Estimated by a model fitted to DFT

ML-predicted HSE06 gives one Sn atom in place of a host Al atom in the first coordination shell of a vacancy on the Al sublattice in α-Al2O3 (R-3c) a binding energy of the complex formed via Sn_Al(+1) + v_Al(-1) → Sn_Al–v_Al(0) of 1.19 eV.

estimated HSE06 predicts that an oxygen vacancy beside niobium at a gallium site in β-Ga2O3 has a binding energy with the Fermi level at mid-gap of -1.27 eV.

estimated HSE06 predicts that Re on the C sublattice paired with one Au atom in place of a host Si atom at nearest-neighbour distance in 4H-SiC has a binding energy (positive if they attract) (Au_Si(-1) + Re_C(+1) → Au_Si–Re_C(0)) of 3.65 eV.

ML-predicted HSE06 gives Li in place of one Hf atom next to Ta in place of one Hf atom in ferroelectric orthorhombic HfO2 a binding energy when E_F lies at the host's own trapped hole's level of 0.24 eV.